Estimates, from a fitted model

# ML-estimated highest phonon frequency [cm⁻¹]; ML-estimated T_m [kelvin]; ML-estimated Debye temperature θ_D [K]; ML-estimated microhardness [HV]
LaAgO2 is 573 2000 250 383
RbKTiN2 is 797 1200 310 353
DyHO5Se is 1755 1100 362 394
CoGe2Mg3 is 332 1200 410 548
MoNiO6Pb2 is 836 1300 281 429
C10Fe3O10Te is 2056 830 289 398
hexagonal Li2O4Os [#189] is 817 1100 400 637
Bi2IrO5 is 681 1400 268 502
GaO9Ta3 [Cc] is 932 1900 443 1113
Cu5Li2O14Sn4 is 734 1500 451 777
Mn0.62Fe0.38CO3 is 1449 1200 504 316
Bi2Li2O10Sn3 is 757 1500 420 691
orthorhombic Ba2FO4V [#57] is 910 1700 306 366
CrHo2 is 188 1300 193 163
F4ORbV is 1039 580 221 192
Sm2NiO4 is 670 2200 389 729
triclinic K2O9Sn4 [#2] is 780 1800 380 560
EuS4V is 454 1300 244 239
Sr4MgNb2WO13 is 888 2000 445 862
BS5SrV is 798 1200 287 304
AgBiP2Te6 is 383 750 153 110
LiZn0.8Mg0.2As is 362 1300 382 473
La0.75Pb0.25MnO3 is 630 1800 428 952
Ag3Al3P4Se16 is 456 920 202 285
cesium aluminum hydride (CsAlH4) is 1809 520 189 125
AuIS is 406 600 119 87
rubidium orthovanadate (Rb3VO4) is 857 1200 224 163
BiSbSe4 is 254 880 160 110
Au2Ni3O16Sr5V2 is 790 1500 360 643
TiSe3 is 347 1200 233 200
Ag3NbSe4 is 289 1100 159 143
Zn1.2Ca0.8PtN2 is 688 1400 347 673